Estimates, from a fitted model

ML-estimated band gap [electron volts]:
KSnSe3.6Te0.4In = 1.86
K2GeHgTe4 = 1.10
Fe0.87Cr1.13O3 = 1.77
MgCdSr0.7Zn1.3Te4 = 2.04
Mg0.4Cu3.6O3 = 1.82
Zn4Ca5Dy8O21 = 4.78
monoclinic SbNO [No. 14] = 2.59
Re3As6.99P0.01 = 0.43
Cd0.9Cu0.1O = 2.23
Ag3Ce2CsSe5 = 1.48
BaKH5O4 = 5.67
MgCrBa4B2O11 = 2.38
CdBiSBr2 = 1.97
FeCsSe2O8 = 2.50
Ga2RbBr7 = 4.47
Mo2InS4 = 0.76
Zn2MoSeO6.3S0.7 = 3.70
InAgS0.41O1.59 = 1.82
Fe0.94Cu0.06Br2 = 3.95
SnCs2I5Cl = 1.48
RbSn2BiO6 = 3.01
MgLiNaS2 = 4.22
orthorhombic EuNdNaS3 [No. 62] = 1.98
BiOBr0.97I0.03 = 2.56